Estimates, from a fitted model

For each compound: ML-estimated band gap [eV]; ML-estimated thermal conductivity [W/mK]; ML-estimated dielectric constant
In5O0.2S4.8Br 1.54, 0.86, 18.3
Cu0.5GePb1.75S3.6Se0.4 1.50, 0.52, 33.1
Ba₂Br₂S₂Zn 3.63, 0.76, 10.6
TbAgW₂O₈ 3.46, 1.77, 14.1
K₂Pt₀.₉Pd₀.₁I₆ 1.26, 0.62, 8.5
EuErAgS₃ 2.02, 1.17, 14.3
Cs4Ti3Se14 (space group C2/c) 1.34, 0.64, 11.5
Nb₃CdO₈ 3.54, 2.36, 32.3
Bi₄BrS₄Cl₃ 1.85, 0.78, 44.3
CsPdCO₃F 2.64, 1.71, 6.2
CaTaPO₂ 1.28, 3.58, 35.7
KSc0.03Ga0.97Se2 2.54, 1.36, 9.1
BaLi₂SiS₄ 4.22, 1.95, 9.4
RbLiTiO₃ 4.17, 1.86, 12.5
Ga₀.₈₆In₀.₁₄N 2.80, 27.8, 10.4
Sr1.95Ca0.05ZnWO6 3.64, 2.53, 24.2